Machine-learning estimates, not calculations

With surrogate HSE06, we obtain for a pair made of hafnium on the gallium site and hafnium on the gallium site in monoclinic Ga2O3 a complex binding energy for (Hf_Ga-Hf_Ga)²⁺ formed from Hf_Ga¹⁺ + Hf_Ga¹⁺ (isolated defects minus complex) of -0.32 eV.
Calculations on a pair made of arsenic on the oxygen site and a vacant oxygen site in rhombohedral AlLaO3 with ML-HSE06 yield a complex binding energy for neutral defects (isolated defects minus complex) of 2.22 eV.
Calculations on a pair made of carbon on the nitrogen site and lithium on the boron site in BN (F-43m) with surrogate HSE06 yield a complex binding energy for (C_N-Li_B)⁰ formed from C_N⁰ + Li_B⁰ (isolated defects minus complex) of 1.48 eV.
Calculations on Li on Ga's site next to Sn on Ga's site in wurtzite GaN (P63mc) with ML-HSE06 yield a complex binding energy for Fermi energy at the valence band edge (isolated defects minus complex) of 0.21 eV.
With ML-predicted HSE06, we obtain for a pair made of hafnium on the tungsten site and a vacant tungsten site in 2H-WSe2 (P6_3/mmc) a complex binding energy for Fermi energy at the conduction band edge (isolated defects minus complex) of -0.43 eV.
Calculations on germanium diffusing interstitially in Si (doubly negative) with ML-estimated HSE06 yield a migration barrier of 0.86 eV.
Calculations on a pair made of lithium on the silicon site and lithium on the silicon site in beta-Si3N4 with ML-estimated HSE06 (remark: shallow levels aren't counted) yield a (0/1+) level relative to the valence band maximum of 0.12 eV.
With ML-estimated HSE06, we obtain for a pair made of beryllium on the indium site and gallium on the phosphorus site in InP a complex binding energy for (Be_In-Ga_P)¹⁻ formed from Be_In¹⁻ + Ga_P⁰ (isolated defects minus complex) of 0.48 eV.
With ML-predicted HSE06, we obtain for bromine diffusing interstitially in WS2 (P6_3/mmc) (bulk 2H, singly positive) a migration barrier of 0.68 eV.
With ML-predicted r²SCAN, we obtain for zirconium diffusing interstitially in TiO2 (P4_2/mnm) (rutile, doubly positive) a migration barrier of 1.68 eV.
Calculations on a pair made of aluminum on the silicon site and carbon on the zirconium site in ZrSiO4 (I4_1/amd) with surrogate HSE06 yield a complex binding energy for (Al_Si-C_Zr)¹⁺ formed from Al_Si⁰ + C_Zr¹⁺ (isolated defects minus complex) of 1.14 eV.
Calculations on a pair made of an interstitial potassium atom and an interstitial sodium atom in low quartz (SiO2) with ML-HSE06 (remark: shallow levels aren't counted) yield a (0/2+) level's depth below the conduction band minimum of 2.65 eV.
With ML-estimated HSE06, we obtain for Al on Zr's site next to interstitial N in HfZrO4 (Pc) (an ordered alloy) a complex binding energy for (Al_Zr-N_i)²⁺ formed from Al_Zr¹⁻ + N_i³⁺ (isolated defects minus complex) of 2.18 eV.
Calculations on Pd migration by the interstitial mechanism in Cu2O (Pn-3m) (cuprite, charge +1) with ML-estimated HSE06 yield a migration barrier of 0.62 eV.
Calculations on a pair made of a substitutional oxygen dopant and an interstitial vanadium atom in cubic diamond (C) with estimated HSE06 (remark: shallow levels aren't counted) yield a (1−/0) level relative to the valence band maximum of 3.86 eV.
With surrogate HSE06, we obtain for a pair made of beryllium on the carbon site and phosphorus on the silicon site in 4H-SiC (remark: shallow levels aren't counted) a (1−/0) level relative to the valence band maximum of 1.07 eV.
With ML-predicted HSE06, we obtain for a pair made of beryllium on the gallium site and an interstitial vanadium atom in CuAu-I ordered In0.5Ga0.5As (P-4m2) (modeled as an ordered alloy) a complex binding energy for neutral defects (isolated defects minus complex) of 1.27 eV.
Calculations on gallium diffusing interstitially in ZrO2 (P4_2/nmc) (tetragonal, triply positive) with ML-r²SCAN yield a migration barrier of 1.91 eV.
Calculations on a pair made of an interstitial fluorine atom and an interstitial iron atom in molybdenite (MoS2) (P6_3/mmc) with ML-HSE06 (remark: shallow levels aren't counted) yield a (0/1+) level relative to the valence band maximum of 0.76 eV.
With ML-estimated HSE06, we obtain for a pair made of oxygen on the antimony site and an interstitial carbon atom in GaSb (remark: shallow levels aren't counted) a (1−/1+) level relative to the valence band maximum of 0.42 eV.
Calculations on antimony diffusing interstitially in ZnTe (singly positive) with ML-r²SCAN yield a migration barrier of 0.54 eV.
Calculations on a pair made of magnesium on the hafnium site and an interstitial copper atom in ferroelectric orthorhombic HfO2 with ML-predicted HSE06 yield a complex binding energy for (Mg_Hf-Cu_i)³⁻ formed from Mg_Hf²⁻ + Cu_i¹⁻ (isolated defects minus complex) of 0.18 eV.
Calculations on a pair made of hafnium on the zinc site and a zinc-on-gallium antisite defect in ZnGaInO4 (P2/m) (modeled as an ordered alloy) with estimated HSE06 yield a complex binding energy for Fermi energy at the valence band edge (isolated defects minus complex) of 0.13 eV.
With ML-HSE06, we obtain for a pair made of carbon on the arsenic site and antimony on the gallium site in GaAs a complex binding energy for (C_As-Sb_Ga)¹⁺ formed from C_As¹⁻ + Sb_Ga²⁺ (isolated defects minus complex) of 0.75 eV.
With ML-predicted HSE06, we obtain for a pair made of silicon on the tin site and an interstitial manganese atom in cassiterite (SnO2) (remark: shallow levels aren't counted) a (1+/2+) level relative to the valence band maximum of 2.12 eV.
With ML-estimated HSE06, we obtain for a pair made of a substitutional bismuth dopant and a substitutional fluorine dopant in Ge a complex binding energy for (Bi_Ge-F_Ge)¹⁻ formed from Bi_Ge¹⁺ + F_Ge¹⁻ + e⁻ (isolated defects minus complex) of 1.58 eV.
With surrogate HSE06, we obtain for I on O's site next to Li on Mg's site in MgO (Fm-3m) a complex binding energy for (I_O-Li_Mg)⁴⁺ formed from I_O³⁺ + Li_Mg¹⁺ (isolated defects minus complex) of 2.64 eV.
Calculations on vanadium diffusing interstitially in Al5Y3O12 (Ia-3d) (garnet, triply positive) with estimated r²SCAN yield a migration barrier of 1.15 eV.
With surrogate HSE06, we obtain for a pair made of gallium on the hafnium site and gallium on the oxygen site in HfSiO4 (I4_1/amd) a complex binding energy for (Ga_Hf-Ga_O)⁴⁺ formed from Ga_Hf¹⁻ + Ga_O⁵⁺ (isolated defects minus complex) of 3.19 eV.
With ML-estimated HSE06, we obtain for Fe on Al's site next to interstitial N in zinc-blende AlAs (F-43m) a complex binding energy for (Fe_Al-N_i)⁰ formed from Fe_Al⁰ + N_i⁰ (isolated defects minus complex) of 0.67 eV.
Calculations on migration of the F_O–Vac_O pair in BeO (P6_3mc) (wurtzite, triply positive) with ML-estimated HSE06 yield a migration barrier of 1.84 eV.
Calculations on Na on Zn's site next to interstitial vanadium (V, which isn't a vacancy) in zinc-blende ZnS (F-43m) with surrogate HSE06 yield a complex binding energy for (Na_Zn-vanadium_i)¹⁻ formed from Na_Zn¹⁻ + vanadium_i⁰ (isolated defects minus complex) of 0.3 eV.